Surrogate-model predictions

## P63/mmc RhTe(10-11) on Pmn21 Cu2HgSiSe4(010)
ML-estimated r2SCAN+rVV10 results
remark: this method failed a lab check: work of separation
work of separation: 0.81 J/m2

## Fm-3m Cu(100) on I4/mmm Ba2ZnN2(110)
ML-estimated r2SCAN+rVV10 results
remark: this method failed a lab check: work of separation
work of separation: 1.33 J/m2